1. aluminum vanadium oxide AlVO₄ (P2/c), at 300 K: ML-r²SCAN+U κ-weighted median phonon speed 4.31 km s⁻¹
2. calcium magnesium nickel oxide CaMgNi₂O₄ (P4/mcc), at 300 K: ML-DFT (r2SCAN) κ-weighted median phonon speed 4.26 km s⁻¹
3. yttrium niobium oxide YNbO₄ (P2/c), at 300 K: ML-DFT (r2SCAN) κ-weighted median phonon speed 3.36 km s⁻¹
4. AgAlW2O8 (C2/c), at 300 K: ML-DFT (r2SCAN) κ-weighted median phonon speed 1.91 km s⁻¹
5. RuInTeO6 (P-31c), at 300 K: ML-DFT (r2SCAN) κ-weighted median phonon speed 3.16 km s⁻¹
6. Cu(BrO₃)₂ (P2₁), at 300 K: ML-DFT (r2SCAN) κ-weighted median phonon speed 1.84 km s⁻¹
7. RbNdGeO₄ (P1), at 300 K: ML-DFT (r2SCAN) κ-weighted median phonon speed 2.33 km s⁻¹
8. Ca₃Te₂S (I4/mmm), at 300 K: ML-r²SCAN+rVV10 κ-weighted median phonon speed 2.33 km s⁻¹
9. ZnInSbSe (R3m), at 300 K: ML-r²SCAN+rVV10 κ-weighted median phonon speed 1.86 km s⁻¹
10. silver aluminum gallium telluride AgAl₂GaTe₄ (I4̄2m), at 300 K: ML-r²SCAN+rVV10 κ-weighted median phonon speed 1.60 km s⁻¹
11. scandium aluminum gallium oxide Sc₃Al₂GaO₉ (P2₁2₁2₁), at 300 K: ML-DFT (r2SCAN) κ-weighted median phonon speed 4.63 km s⁻¹
12. Rb2S (Pnma), at 300 K: ML-r²SCAN+rVV10 κ-weighted median phonon speed 1.45 km s⁻¹
13. praseodymium titanium oxide Pr₂TiO₅ (Pnma), at 300 K: ML-DFT (r2SCAN) κ-weighted median phonon speed 2.96 km s⁻¹
14. lutetium niobium oxide LuNbO₄ (P2/c), at 300 K: ML-DFT (r2SCAN) κ-weighted median phonon speed 2.81 km s⁻¹
15. CdIn₅SbAs₄S₅ (C222₁), at 300 K: ML-DFT (r2SCAN) κ-weighted median phonon speed 1.76 km s⁻¹
16. YHg₆GePS₁₂ (R3m), at 300 K: ML-r²SCAN+rVV10 κ-weighted median phonon speed 1.33 km s⁻¹
17. titanium tin oxide Ti₃SnO₈ (P4̄3m), at 300 K: ML-DFT (r2SCAN) κ-weighted median phonon speed 3.18 km s⁻¹
18. TaAs2O7 (Fdd2), at 300 K: ML-r²SCAN+U κ-weighted median phonon speed 2.15 km s⁻¹
19. potassium rubidium silver phosphide KRbAgP (Cmcm), at 300 K: ML-r²SCAN+rVV10 κ-weighted median phonon speed 1.70 km s⁻¹
20. magnesium cobalt barium selenide Mg₁₄CoBaSe₁₆ (Pmc2₁), at 300 K: ML-r²SCAN+U κ-weighted median phonon speed 1.97 km s⁻¹
21. SrCa4(PO4)3F (P63), at 300 K: ML-DFT (r2SCAN) κ-weighted median phonon speed 3.12 km s⁻¹
22. sodium bismuth sulfide NaBiS₂ (R3̄m), at 300 K: ML-r²SCAN+rVV10 κ-weighted median phonon speed 2.00 km s⁻¹
23. TlCeSe2 (R-3m), at 300 K: ML-r²SCAN+rVV10 κ-weighted median phonon speed 1.47 km s⁻¹
24. barium erbium copper sulfide BaErCuS₃ (Cmcm), at 300 K: ML-DFT (r2SCAN) κ-weighted median phonon speed 2.08 km s⁻¹